Rough figures, taken from calculations and perturbed at random.

The short answer is that the approximate r2SCAN+rVV10 with HSE06 band edges Schottky barrier to the valence band for Fe2P-type Pd2Si(0001) deposited on hexagonal InGaO3(0001) (remark: this method failed a lab check: a barrier's change between two metals on one substrate) is about 3.12 eV.
The approximate r2SCAN with HSE06 band edges Schottky barrier to the valence band for the Rh2Si/ZnS(110) interface (remark: this method failed a lab check: a barrier's change between two contacts on one III–V crystal; this method failed a lab check: a barrier's change between two nitrides or other such compounds on Si or Ge) is about 2.5 eV.
Result for the Pd3B/GaSb(100) interface (remark: this method failed its lab check), approximate r2SCAN with HSE06 band edges level, Schottky barrier to the valence band: about -0.5 eV.
Approximate r2SCAN with HSE06 band edges | ErBi on ZnO(000-1) (remark: this method failed its lab check; 4f levels left out) | Schottky barrier to the valence band | about 2.9 eV
Q: What is the approximate r2SCAN with HSE06 band edges Schottky barrier to the valence band for ScAu on 4H-SiC(000-1) (remark: this method failed its lab check)? A: 1.58 eV.
For a crystalline Nb/a-Al2O3 stack, with 2 interfacial O atoms per nm² (remark: a learned potential made the glass; doubtful), the approximate r2SCAN with HSE06 band edges Schottky barrier to the valence band is 4.1 eV.
In the case of the ScNi2Ga/InAlP2(001) interface (remark: this method failed its lab check), the Schottky barrier to the valence band from approximate r2SCAN with HSE06 band edges is about 1.22 eV.
As for a CaTi/a-ZrO2 stack (remark: a learned potential made the glass; doubtful), the Schottky barrier to the valence band with approximate r2SCAN with HSE06 band edges comes out at 4.2 eV.
Our approximate r2SCAN with HSE06 band edges estimate of the Schottky barrier to the valence band for crystalline Ta3HfN4 on amorphous ZrO2 with 4.5 O/nm² between them (remark: a learned potential made the glass; doubtful) is about 3.91 eV.
System: face-centered cubic Au(100) deposited on triclinic In4Sn3O12(001) (remark: this method failed a lab check: a barrier's change between two metals on one substrate); functional: approximate r2SCAN+rVV10 with HSE06 band edges; Schottky barrier to the valence band: about 3.0 eV.
Within the approximate r2SCAN with HSE06 band edges approximation, the Schottky barrier to the valence band for a Ta3Ni/a-Al2O3 stack (remark: a learned potential made the glass; doubtful) takes the value about 4.80 eV.
What does approximate r2SCAN with HSE06 band edges give for the Schottky barrier to the valence band of the Sc5Si3/Si(111) interface, with interfacial Sr (remark: this method failed its lab check)? 1.10 eV.
